Ge/Si0.78125Ge0.09375Sn0.125 on Si0.5Ge0.5(110) / ML-HSE06+SOC / predicted energy gap of Si<sub>0.78125</sub>Ge<sub>0.09375</sub>Sn<sub>0.125</sub>: 0.70 eV
interface of In<sub>0.9375</sub>Ga<sub>0.0625</sub>As<sub>0.5625</sub>Sb<sub>0.4375</sub> with In<sub>0.75</sub>Ga<sub>0.25</sub>As<sub>0.4375</sub>Sb<sub>0.5625</sub> (substrate: GaSb(001)) / ML-HSE06+SOC / predicted energy gap of In<sub>0.75</sub>Ga<sub>0.25</sub>As<sub>0.4375</sub>Sb<sub>0.5625</sub>: 0.143 eV
interface of In<sub>x</sub>Al<sub>1−x</sub>As (x = 0.75) with In<sub>0.4375</sub>Ga<sub>0.5625</sub>As<sub>0.3125</sub>Sb<sub>0.6875</sub> (substrate: InP(001)) / ML-HSE06+SOC / predicted energy gap of In<sub>0.4375</sub>Ga<sub>0.5625</sub>As<sub>0.3125</sub>Sb<sub>0.6875</sub>: 0.321 eV
interface of AlAs<sub>1−x</sub>Sb<sub>x</sub> (x = 0.125) with In<sub>x</sub>Al<sub>1−x</sub>Sb (x = 0.375) (substrate: InAs(001)) / ML-HSE06+SOC / predicted energy gap of In<sub>0.375</sub>Al<sub>0.625</sub>Sb: 1.12 eV
interface of ZnSe with In<sub>x</sub>Al<sub>1−x</sub>P (x = 0.3125) (substrate: GaAs(001)) / ML-HSE06+SOC / predicted energy gap of In<sub>0.3125</sub>Al<sub>0.6875</sub>P: 2.12 eV
interface of In<sub>0.1875</sub>Al<sub>0.8125</sub>As<sub>0.4375</sub>Sb<sub>0.5625</sub> with Al<sub>x</sub>Ga<sub>1−x</sub>Sb (x = 0.1875) (substrate: GaSb(110)) / ML-HSE06+SOC / predicted energy gap of Al<sub>0.1875</sub>Ga<sub>0.8125</sub>Sb: 0.81 eV
interface of Ge with Al<sub>x</sub>Ga<sub>1−x</sub>As (x = 0.4375) (substrate: ZnS<sub>0.4</sub>Te<sub>0.6</sub>(110)) / ML-HSE06+SOC / predicted energy gap of Al<sub>0.4375</sub>Ga<sub>0.5625</sub>As: 1.47 eV
interface of In<sub>0.9375</sub>Ga<sub>0.0625</sub>As<sub>0.5625</sub>P<sub>0.4375</sub> with Al<sub>0.0625</sub>Ga<sub>0.9375</sub>As<sub>0.75</sub>Sb<sub>0.25</sub> (substrate: InP(001)) / ML-HSE06+SOC / predicted energy gap of Al<sub>0.0625</sub>Ga<sub>0.9375</sub>As<sub>0.75</sub>Sb<sub>0.25</sub>: 0.68 eV
interface of GaAs<sub>1−x</sub>P<sub>x</sub> (x = 0.0625) with Ge (substrate: Al<sub>0.4375</sub>Ga<sub>0.5625</sub>As(001)) / ML-HSE06+SOC / predicted energy gap of Ge: 0.71 eV
interface of Zn<sub>0.1875</sub>Mg<sub>0.8125</sub>Se<sub>0.625</sub>Te<sub>0.375</sub> with Al<sub>0.625</sub>Ga<sub>0.375</sub>As<sub>0.0625</sub>Sb<sub>0.9375</sub> (substrate: GaSb(110)) / ML-HSE06+SOC / predicted energy gap of Al<sub>0.625</sub>Ga<sub>0.375</sub>As<sub>0.0625</sub>Sb<sub>0.9375</sub>: 1.28 eV
interface of In<sub>x</sub>Al<sub>1−x</sub>P (x = 0.375) with In<sub>x</sub>Ga<sub>1−x</sub>P (x = 0.5625) (substrate: GaAs(001)) / ML-HSE06+SOC / predicted energy gap of In<sub>0.5625</sub>Ga<sub>0.4375</sub>P: 1.86 eV
interface of In<sub>0.0625</sub>Al<sub>0.125</sub>Ga<sub>0.8125</sub>N with Cd<sub>x</sub>Zn<sub>1−x</sub>O (x = 0.0625) (substrate: Al<sub>0.1875</sub>Ga<sub>0.8125</sub>N(10−10)) / ML-HSE06+SOC / predicted energy gap of Cd<sub>0.0625</sub>Zn<sub>0.9375</sub>O: 2.38 eV
interface of Hg<sub>0.1875</sub>Cd<sub>0.8125</sub>S<sub>0.875</sub>Se<sub>0.125</sub> with InAs (substrate: InP(001)) / ML-HSE06+SOC / predicted energy gap of InAs: 0.342 eV
GaP0.75Sb0.25/In0.5Al0.5P on In0.25Al0.75P(110) / ML-HSE06+SOC / predicted energy gap of In<sub>0.5</sub>Al<sub>0.5</sub>P: 1.95 eV
In0.1875Al0.8125As0.1875Sb0.8125/In0.5Al0.5As0.75Sb0.25 on InAs0.5P0.5(001) / ML-HSE06+SOC / predicted energy gap of In<sub>0.5</sub>Al<sub>0.5</sub>As<sub>0.75</sub>Sb<sub>0.25</sub>: 1.07 eV
interface of CdSe with In<sub>0.9375</sub>Ga<sub>0.0625</sub>As<sub>0.8125</sub>P<sub>0.1875</sub> (substrate: InAs(001)) / ML-HSE06+SOC / predicted energy gap of In<sub>0.9375</sub>Ga<sub>0.0625</sub>As<sub>0.8125</sub>P<sub>0.1875</sub>: 0.412 eV
Hg0.375Mg0.625Se0.0625Te0.9375/CdSe0.5625Te0.4375 on CdSe0.5Te0.5(110) / ML-HSE06+SOC / predicted energy gap of CdSe<sub>0.5625</sub>Te<sub>0.4375</sub>: 1.14 eV
interface of MgS<sub>1−x</sub>Se<sub>x</sub> (x = 0.5625) with GaAs (substrate: GaP(110)) / ML-HSE06+SOC / predicted energy gap of GaAs: 1.22 eV
interface of Al<sub>x</sub>Ga<sub>1−x</sub>As (x = 0.125) with ZnS<sub>0.625</sub>Se<sub>0.125</sub>Te<sub>0.25</sub> (substrate: GaAs(001)) / ML-HSE06+SOC / predicted energy gap of ZnS<sub>0.625</sub>Se<sub>0.125</sub>Te<sub>0.25</sub>: 2.19 eV
interface of GaSb with Al<sub>x</sub>Ga<sub>1−x</sub>Sb (x = 0.625) (substrate: GaAs(110)) / ML-HSE06+SOC / predicted energy gap of Al<sub>0.625</sub>Ga<sub>0.375</sub>Sb: 0.570 eV
interface of GaAs<sub>1−x</sub>P<sub>x</sub> (x = 0.1875) with Al<sub>x</sub>Ga<sub>1−x</sub>As (x = 0.9375) (substrate: In<sub>0.35</sub>Ga<sub>0.65</sub>As(001)) / ML-HSE06+SOC / predicted energy gap of Al<sub>0.9375</sub>Ga<sub>0.0625</sub>As: 1.75 eV
interface of In<sub>0.3125</sub>Al<sub>0.6875</sub>As<sub>0.1875</sub>P<sub>0.8125</sub> with In<sub>x</sub>Al<sub>1−x</sub>P (x = 0.375) (substrate: GaAs(001)) / ML-HSE06+SOC / predicted energy gap of In<sub>0.375</sub>Al<sub>0.625</sub>P: 2.14 eV
interface of In<sub>x</sub>Ga<sub>1−x</sub>P (x = 0.5) with In<sub>0.25</sub>Al<sub>0.3125</sub>Ga<sub>0.4375</sub>As (substrate: Ge(110)) / ML-HSE06+SOC / predicted energy gap of In<sub>0.25</sub>Al<sub>0.3125</sub>Ga<sub>0.4375</sub>As: 1.46 eV
interface of Mg<sub>x</sub>Zn<sub>1−x</sub>O (x = 0.375) with Mg<sub>0.25</sub>Cd<sub>0.0625</sub>Zn<sub>0.6875</sub>O (substrate: Cd<sub>0.25</sub>Zn<sub>0.75</sub>O(10−10)) / ML-HSE06+SOC / predicted energy gap of Mg<sub>0.25</sub>Cd<sub>0.0625</sub>Zn<sub>0.6875</sub>O: 2.81 eV
interface of In<sub>0.6875</sub>Ga<sub>0.3125</sub>As<sub>0.25</sub>P<sub>0.75</sub> with Cd<sub>x</sub>Mg<sub>1−x</sub>Se (x = 0.625) (substrate: InP(001)) / ML-HSE06+SOC / predicted energy gap of Cd<sub>0.625</sub>Mg<sub>0.375</sub>Se: 2.01 eV
Si0.59375Ge0.40625/Al0.75Ga0.25As0.5625P0.4375 on Ge(110) / ML-HSE06+SOC / predicted energy gap of Al<sub>0.75</sub>Ga<sub>0.25</sub>As<sub>0.5625</sub>P<sub>0.4375</sub>: 1.92 eV
interface of Cd<sub>x</sub>Mg<sub>1−x</sub>Te (x = 0.625) with CdSe<sub>1−x</sub>Te<sub>x</sub> (x = 0.4375) (substrate: CdTe(001)) / ML-HSE06+SOC / predicted energy gap of CdSe<sub>0.5625</sub>Te<sub>0.4375</sub>: 1.02 eV
interface of In<sub>0.1875</sub>Ga<sub>0.8125</sub>As<sub>0.25</sub>P<sub>0.75</sub> with In<sub>x</sub>Ga<sub>1−x</sub>As (x = 0.125) (substrate: InAs(110)) / ML-HSE06+SOC / predicted energy gap of In<sub>0.125</sub>Ga<sub>0.875</sub>As: 0.233 eV
interface of In<sub>0.4375</sub>Al<sub>0.5625</sub>As<sub>0.75</sub>P<sub>0.25</sub> with In<sub>0.4375</sub>Al<sub>0.0625</sub>Ga<sub>0.5</sub>As (substrate: InP(001)) / ML-HSE06+SOC / predicted energy gap of In<sub>0.4375</sub>Al<sub>0.0625</sub>Ga<sub>0.5</sub>As: 0.75 eV
Al0.1875Ga0.8125As0.0625P0.9375/MgS0.25Se0.75 on AlAs0.4375P0.5625(001) / ML-HSE06+SOC / predicted energy gap of MgS<sub>0.25</sub>Se<sub>0.75</sub>: 3.30 eV
In0.3125Ga0.6875As0.3125Sb0.6875/In0.625Ga0.375As0.75Sb0.25 on GaSb(001) / ML-HSE06+SOC / predicted energy gap of In<sub>0.625</sub>Ga<sub>0.375</sub>As<sub>0.75</sub>Sb<sub>0.25</sub>: 0.149 eV
interface of Al<sub>x</sub>Ga<sub>1−x</sub>As (x = 0.375) with InAs<sub>1−x</sub>P<sub>x</sub> (x = 0.75) (substrate: GaAs<sub>0.3125</sub>P<sub>0.6875</sub>(001)) / ML-HSE06+SOC / predicted energy gap of InAs<sub>0.25</sub>P<sub>0.75</sub>: 1.03 eV